| Compound | Space group | Theory | Interband part of Im ε(ω) at a photon energy of 1.5 eV |
|---|---|---|---|
| tetragonal AlCo3Ga4Sc2 | P-4m2 | ML-r2SCAN | 24.2 |
| tetragonal NbSn2Ti9 | P4/mmm | ML-r2SCAN | 29.0 |
| tetragonal MgMoRh6 | P4/mmm | ML-r2SCAN | 63 |
| Sc3AgAu2 | P4/mmm | ML-r2SCAN | 5.59 |
| trigonal Ga6RhY2 | P-3m1 | ML-r2SCAN | 28.4 |
| rhombohedral AsCd3 | R-3c | ML-r2SCAN | 18.1 |
| tetragonal Li4YZr4 | I4/mmm | ML-r2SCAN | 26.2 |
| tetragonal CoIrPt | I4mm | ML-r2SCAN | 45.9 |
| tetragonal As5Bi2Mg3Ti5 | P4/nmm | ML-r2SCAN | 17.0 |
| orthorhombic Cu6LaZn6 | Immm | ML-r2SCAN | 25.9 |
| orthorhombic AuCaIr | Imma | ML-r2SCAN | 30.1 |
| ScVIn | P4/nmm | ML-r2SCAN | 24.3 |
| rhombohedral Ca3CuNi8 | R-3m | ML-r2SCAN | 26.3 |
| hexagonal Pb4PdPt3 | P-62m | ML-r2SCAN | 26.0 |
| SrCaMg6Zn5Cu4 | Immm | ML-r2SCAN | 19.4 |
| hexagonal LiPd10Si15Sm6Sn | P63/mmc | ML-r2SCAN | 19.0 |
| UFeZn2 | P21/m | ML-r2SCAN | 31.6 |
| trigonal Cu4Ga2Y3 | P-3m1 | ML-r2SCAN | 23.1 |
| trigonal C2HfSc3Se2 | P3m1 | ML-r2SCAN | 2.67 |
| monoclinic Al3Bi3LaZr2 | C2/c | ML-r2SCAN | 25.0 |
| cubic ScYZn4 | F-43m | ML-r2SCAN | 22.4 |
| Mg4NiRu | P6222 | ML-r2SCAN | 21.4 |
| ErPt5Ga2 | I4/mmm | ML-r2SCAN | 24.2 |
| tetragonal P2Pd7Zn | I4/mmm | ML-r2SCAN | 24.8 |
| orthorhombic Ag2CaO3 | Pmmn | ML-r2SCAN | 2.54 |
| tetragonal MoTa2W5 | P4/mnc | ML-r2SCAN | 31.1 |
| tetragonal Bi9P2Te7 | P4mm | ML-r²SCAN+rVV10 | 39.1 |
| tetragonal Mg6Rh2Sr | P4/mmm | ML-r2SCAN | 16.1 |
| rhombohedral Be15Cu2Ta2 | R-3m | ML-r2SCAN | 24.0 |
| V5Cr6Mo5Rh4 | P63/mmc | ML-r2SCAN | 47.4 |
| tetragonal AgCo4Ga3La2 | P-4m2 | ML-r2SCAN | 28.3 |
| orthorhombic Al3Co8Mg3Ni4Zn6 | Pnma | ML-r2SCAN | 26.8 |